Every entry in this file is a machine-learned estimate of what the listed functional would return, not a calculated or measured result. Some random noise has been added.

Within the ML-r2SCAN approximation, the work of separation for a layer of Na(110) on a substrate of rhombohedral perovskite-type LaAlO3(11-20) with 3.7e14 atoms/cm² of N sandwiched between them (remark: not checked against measurements) takes the value 1.04 J/m2.
With the ML-HSE06 functional, the pairing energy (isolated neutral defects minus neutral pair, positive if bound) for an extra Au atom between lattice sites as a nearest neighbour of a single Au interstitial in SiGe, ordered as zinc blende (the real alloy is random) works out to 1.06 eV.
Based on ML-r2SCAN, the bulk-to-interface transfer energy (dopant energy at the best interface site minus that in the semiconductor) for one Mg atom in place of a host Si atom at the interface of Si(001) with an overlayer of ScB12 (remark: an idealized interface) is estimated at -2.9 eV.
Checked the ML-HSE06 defect binding energy (pair and separate parts all uncharged, positive means bound) for La occupying one B site adjacent to a single Br atom replacing As in BAs (F-43m) and got 1.4 eV.
For the work of separation (relaxed, with the impurity staying on whichever surface gives the lower energy) of the Ni(111)-on-N-ended ε-Fe2N-type Ta2N(11-21) interface carrying H at a coverage of 0.58 ML (remark: not checked against measurements), ML-r2SCAN yields 1.8 J/m2.
ML-HSE06 predicts the binding energy for interstitial Sc with the Be_Si substitutional defect as its nearest neighbour in SiGe, ordered as zinc blende (the real alloy is random) (remark: all defects neutral) to be 2.5 eV.
Checked the ML-HSE06 neutral binding energy (referenced to the two isolated neutral defects, positive if pairing is favoured) for the nearest-neighbour pair of a substitutional Pd atom and S at an interstitial site in Si and got about 1.4 eV.
